The following values are all machine-learning estimates of the named functional's results, rather than calculations or measurements. Some random noise has been added.

Modelling a defect pair of Nb in an interstitial position and a Bi dopant on an O site in quartz-type GeO2 with ML-estimated HSE, one finds that the binding energy of the complex (positive means attraction) for neutral defects is about 1.5 eV.
Turning to Bi (0001) in contact with Sc-terminated aluminium diboride-structured ScB<sub>2</sub> (0001) across an interface containing Cr at an areal density of 6.3 nm^-2 (remark: this method has passed no lab check, and failed one on pairs that react), the ML-estimated r2SCAN+rVV10 separation energy per unit area (after relaxation, impurity kept on the side that minimizes the energy) amounts to 2.2 J/m2.
The ML-estimated r²SCAN result for the interfacial segregation energy (energy at the preferred interface site, taking the semiconductor interior as zero) of substitutional Al on the Ge site at an interface site in the Ta<sub>5</sub>Si<sub>3</sub>/Ge (001) stack (remark: an idealized interface) is -0.9 eV.
Modelling the PtSn<sub>4</sub>/Si (110) heterointerface hosting Te at a site normally held by Si (remark: an idealized interface) with ML-estimated r²SCAN, one finds that the segregation energy is about -2.3 eV.
For the interstitial detachment energy (cost of moving the added interstitial far from the cluster, all species neutral) of diamond cubic Si (Fd-3m) containing interstitial Ti attached to the GaV cluster, ML-estimated HSE yields about 2.91 eV.
System: the B(i)–Ba(Ge) complex in zinc blende Si0.5Ge0.5 (F-43m, no. 216, an ordered alloy); functional: ML-estimated HSE; complex binding energy for neutral defects (isolated defects minus complex): 3.11 eV.
[ML-estimated r²SCAN] The segregation energy per dopant atom for an interstitial Co atom at the interface of Si (001) with an overlayer of La<sub>2</sub>Ni<sub>3</sub> (remark: an idealized interface) is about -2.1 eV.
For a Hf_i-Si_P pair in 3C-gallium phosphide, the ML-estimated HSE binding energy (neutral pair from neutral constituents, isolated defects minus complex) is about 2.60 eV.
For a single Ru interstitial where TiAl<sub>2</sub> meets Si (110) (remark: an idealized interface), the bulk-to-interface segregation energy expected from ML-estimated r²SCAN is -2.23 eV.
